Task: estimate the ML-r2SCAN+rVV10 result for CaIn8Sc7Se16 [P-1].
Answer: modulus of elasticity in shear 25.9 GPa